1. Ge8Y6OF32 (space group No. 148): ML-r²SCAN predicted least direct gap 4.58 eV
2. U4NaO12 (space group No. 2): ML-r2SCAN+U predicted least direct gap 1.43 eV
3. GaBF4 (space group No. 121): ML-HSE06 predicted least direct gap 6.25 eV
4. ScY(BO3)2 (space group R-3): ML-r²SCAN predicted least direct gap 5.23 eV
5. MgCa4S5 (space group No. 71): ML-r2SCAN+rVV10 predicted least direct gap 3.24 eV
6. La3AgSiS7 (space group P63): ML-GW (G₀W₀@r2SCAN) predicted least direct gap 3.36 eV
7. V4CoNiO12 (space group No. 1): ML-r2SCAN+U predicted least direct gap 2.29 eV
8. TiCsSe3 (space group No. 2): ML-HSE06 predicted least direct gap 1.53 eV
9. Y3BiOBr10 (space group Pm): ML-r²SCAN predicted least direct gap 3.68 eV
10. Cs8Al6HGe6O26F (space group P1): ML-HSE06 predicted least direct gap 5.21 eV
11. Al2Ni2Ge2O9 (space group No. 165): ML-HSE06 predicted least direct gap 5.06 eV
12. Na3LiGeS7 (space group Pm): ML-r²SCAN predicted least direct gap 2.33 eV
13. CuLa5Ba5Si4O20 (space group No. 1): ML-r2SCAN+U predicted least direct gap 2.68 eV
14. SeCl2 (space group P1): ML-rev-vdW-DF2 predicted least direct gap 1.60 eV
15. PaTl5O5 (space group No. 15): ML-r²SCAN predicted least direct gap 1.79 eV
16. K2Sr(NO2)4 (space group C2/m): ML-r²SCAN predicted least direct gap 2.69 eV